These calculated values have been blurred a little, so none is exact

When vanadium interstitial migration in In1 P1 in F-43m (zinc-blende, q = +2, unpaired electrons: 3) is calculated with approximate r2SCAN, the E_mig for 3D diffusion is 1.5 eV.

We ran approximate r2SCAN on tin interstitial migration in S1 Zn1 in F-43m (zinc-blende, q = +2) (remark: In r2SCAN a form with the displaced host atom further from the guest, or the host further rearranged, lies up to 0.2 eV below the lowest compact form) and found that its E_mig for 3D diffusion is 0.89 eV.